{"formula": "RuB2 on O-terminated diamond(111)", "xc": "ML-r²SCAN", "γ_int [J/m2]": -3.89}
{"formula": "interface between YRh5 and Si (110)", "xc": "ML-r²SCAN", "γ_int [J/m2]": -3.32}
{"formula": "interface between CuTe and AlGaAs2 (110)", "xc": "ML-r²SCAN", "γ_int [J/m2]": 0.61}
{"formula": "Sn4As3 on ZnSe(001)", "xc": "ML-r²SCAN", "γ_int [J/m2]": 0.49}